Neural-network predictions for real and hypothetical materials.

When Y9Ga5S21 (Cmmm, orthorhombic) is calculated with ML-r²SCAN, the electron effective mass is 0.91 m₀. When the 1L-SnS/HfSiS interface is calculated with ML-r2SCAN+rVV10, the unrelaxed work of separation W_sep is 0.35 J/m².